# Values estimated by a neural network (not calculations)

- Ca4NI5 (C2/m): ML-r²SCAN+rVV10 m_h* 2.18 m0
- Zn2Al2Se5 (Cmc21), T = 300 K: ML-r2SCAN lattice thermal conductivity without isotope scattering 6.0 W m-1 K-1
- In0.125Ga0.875As0.1875Sb0.8125/GaSb0.75As0.25 heterojunction, strained to In0.75Al0.25As (001): ML-HSE06+SOC (remark: this method failed a lab check) VBM of In0.125Ga0.875As0.1875Sb0.8125 relative to GaAs0.25Sb0.75 0.10 eV
- Ba3Po2Se7 (P21/c): ML-HSE06 with spin-orbit coupling where it matters, over all directions m_e* 0.34 m0
- Cu2BeSiS4 (Pmn21), N(S): ML-r²SCAN with HSE06 band edges (remark: further charges may be stable) trap level E_t − E_v (0/-) 0.56 eV
- β-In0.25Al0.75GaO3/β-ScLuO3 heterojunction, strained to β-Ga2O3 (001): an ML model of a dielectric-dependent hybrid+SOC (remark: this method failed a lab check) CBM of β-ScLuO3 relative to β-Al0.75In0.25GaO3 1.58 eV
- Li on GaN(0001): ML-r2SCAN specific interfacial energy 0.24 J/m^2
- Ni2VRe2SbO14 (P3): ML-r²SCAN+U formation energy per atom -1.71 eV per atom
- Ba2ScTaO6 (Fm-3m), W(Ta): ML-HSE06 (remark: further charges may be stable) trap level E_t − E_v (0/-) 4.06 eV
- Zn3InN3 (R32): ML-r2SCAN formation energy per atom 0.03 eV per atom
- Ge49Se27Sb24 glass: an ML model of a learned potential specific mass 5.11 g cm⁻³
- a-SiO2/(U,In)O_x/a-HfO2 (U:In = 75:25 in the interlayer): ML-r2SCAN (remark: a learned potential made the glass; this method failed a lab check; the HfO2 is largely crystalline) shift in threshold voltage -0.174 V
- Ti5CIr3 (R3): ML-PBEsol formation energy per atom -0.82 eV per atom
- Ag2Be2SnTe5 (P2/m): ML-r²SCAN+rVV10 formation energy per atom -0.18 eV per atom
- MgInGaSe4 (P21/m), V(In)^{×}, In-rich chemical potentials: ML-r²SCAN+rVV10 formation energy 3.74 eV
- Sn3Te2S (P-3m1), V(Te)^{×}, Te-rich chemical potentials: ML-r²SCAN+rVV10 formation energy 1.99 eV
- Nb9VO25 (I-4), v(O)^{×}, O-rich chemical potentials: ML-r2SCAN formation energy 3.83 eV
- Sc6Cd5 (Immm): ML-r2SCAN shear modulus 33.1 GPa
- C10H8N8 (P-1): ML-HSE06 predicted VBM–CBM gap 3.92 eV
- Na3CuO2 (P1): ML-r2SCAN (remark: without LO-TO splitting) highest Γ-point phonon frequency 609 cm^-1
- NbPdCu (P-6m2): ML-r2SCAN bulk modulus 194 GPa
- NaNb6S8 (P-6): ML-r2SCAN electron-phonon resistivity at 300 K 215 uOhm cm
- two-layer CdAcCl4 slab: ML-r²SCAN+rVV10 (remark: this method failed a lab check) W_sep 0.245 J/m^2
- TeO2-GeO2 glass (molar ratio 58:42): ML-r2SCAN (remark: a learned potential made the glass) total dielectric constant (electronic + ionic) 14.1